# ML estimates for known or invented materials (not calculations)

CrHfAsO6 [P-31c, No. 163]; ML-HSE; predicted energy gap: 4.14 eV
Mo2BN [P-6m2, No. 187]; ML-r²SCAN, quasi-harmonic to first order; r2SCAN-calculated average linear thermal expansivity at room temperature: 5.2 ×10⁻⁶ K⁻¹
MgSc2ZrO6 [R-3, No. 148]; ML-r²SCAN; bulk modulus: 153 GPa
La2IrZn7 [P-4m2, No. 115]; ML-r²SCAN; plasma frequency: 4.17 eV
LaCuF5 [C2/c, No. 15]; ML-r²SCAN+U (remark: without LO-TO splitting); highest phonon wavenumber at q = 0 (without LO–TO splitting): 548 1/cm
YZr4Ru5 [P4/mmm]; ML-GGA-PBEsol; room-temperature resistivity: 6.4 uOhm cm
strontium bromide (SrBr2) [P42/mnm, No. 136]; ML-HSE; predicted energy gap: 5.66 eV
HfTa6O12 [Imm2, No. 44]; ML-r²SCAN; predicted energy gap: 0.28 eV
CoVO3 (001) surface [P-1, No. 2]; ML-r²SCAN+rVV10; valence band maximum below the vacuum level: 4.71 eV
SrHf0.5Ti0.5O3/KTa0.75Nb0.25O3 heterostructure on a (001) Sr0.5Ca0.5ZrO3 substrate; an ML model of a dielectric-dependent hybrid + SOC (remark: this method failed a lab check); CBM of KTa0.75Nb0.25O3 relative to SrHf0.5Ti0.5O3: -1.07 eV
InAlN (12.5% In)/In0.25Al0.5625Ga0.1875N heterostructure on a (0001) AlN substrate; ML-HSE06 + SOC (remark: this method failed a lab check); VBM of In0.125Al0.875N relative to In0.25Al0.5625Ga0.1875N: -0.46 eV
Sr2Cu2IrO6 (10-110) surface [R-3m, No. 166]; ML-r²SCAN; work function φ: 3.97 eV